Rough figures, taken from calculations and perturbed at random.

The value we adopt for the approximate HSE06 metastable charge-state transition level (1−/2−) under the CBM of B on Ga's site next to O on As's site in zinc-blende GaAs (F-43m) is about 0.48 eV.
Applied to the Ti–C complex (TiGa–CO) in monoclinic Ga<sub>2</sub>O<sub>3</sub>, approximate HSE06 gives the metastable charge-state transition level (3+/2+) under the CBM as 1.7 eV.
If you need the metastable charge-state transition level (2−/3−) under the CBM for a missing Hf atom (VHf) in monoclinic HfO<sub>2</sub> (P2<sub>1</sub>/c, #14), approximate HSE06 gives 3.08 eV.
The short answer is that the approximate HSE06 metastable charge-state transition level (2+/1+) under the CBM for the H–Hf complex (H<sub>i</sub>–Hf<sub>Y</sub>) in cubic Y<sub>2</sub>O<sub>3</sub> (Ia-3, #206) is about 0.02 eV.
Our approximate HSE06 estimate of the metastable charge-state transition level (0/1−) under the CBM for the Li–Mg complex (Li<sub>i</sub>–Mg<sub>Hf</sub>) in baddeleyite-type HfO<sub>2</sub> is about 5.48 eV.
As for the vacancy–Si complex (VO–SiSc) in bixbyite Sc<sub>2</sub>O<sub>3</sub>, the metastable charge-state transition level (1+/0) under the CBM with approximate HSE06 comes out at 0.6 eV.
In the case of the H–Zr complex (H<sub>i</sub>–Zr<sub>Al</sub>) in α-Al<sub>2</sub>O<sub>3</sub>, the metastable charge-state transition level (2+/1+) under the CBM from approximate HSE06 is 2.57 eV.
The entry for the Sc–Al complex (ScHf–AlHf) in monoclinic ordered Hf<sub>0.5</sub>Zr<sub>0.5</sub>O<sub>2</sub> (Pc, #7, long-range-ordered alloy) (remark: the host may rearrange around Al_Hf–Sc_Hf(0)) records the approximate HSE06 metastable charge-state transition level (0/1−) under the CBM as 3.79 eV.
[approximate HSE06] The metastable charge-state transition level (1+/0) under the CBM for the Sr–S complex (SrHf–SO) in monoclinic HfO<sub>2</sub> is 4.3 eV.
Evaluating the metastable charge-state transition level (0/1−) under the CBM for the H–vacancy complex (H<sub>i</sub>–v<sub>O</sub>) in corundum (Al<sub>2</sub>O<sub>3</sub>) with approximate HSE06 gives about 1.33 eV.
Approximate HSE06 | the N–F complex (NO–FO) in beta-Ga<sub>2</sub>O<sub>3</sub> (C2/m, #12) | metastable charge-state transition level (3+/2+) under the CBM | 4.0 eV
Turning to the Sc–Cl complex (ScZr–ClO) in monoclinic ZrO<sub>2</sub> (P2<sub>1</sub>/c, #14), the approximate HSE06 metastable charge-state transition level (3+/2+) under the CBM amounts to 5.1 eV.
Applied to the F–La complex (F<sub>i</sub>–La<sub>Zr</sub>) in monoclinic ZrO<sub>2</sub> (P2<sub>1</sub>/c, #14), approximate HSE06 gives the metastable charge-state transition level (1−/2−) under the CBM as 3.73 eV.
The short answer is that the approximate HSE06 metastable charge-state transition level (1−/2−) under the CBM for In on Hf's site next to Mg on Hf's site in monoclinic HfO2 (P21/c) is about 3.6 eV.
Here the metastable charge-state transition level (2−/3−) under the CBM for a Ga dopant on a Hf site (GaHf) in monoclinic ordered Hf<sub>0.5</sub>Zr<sub>0.5</sub>O<sub>2</sub> (Pc, #7, long-range-ordered alloy) (remark: some electrons of Ga_Hf(-3) may be the host's own; the host may rearrange around Ga_Hf(-3)) is given by approximate HSE06 as 0.5 eV.
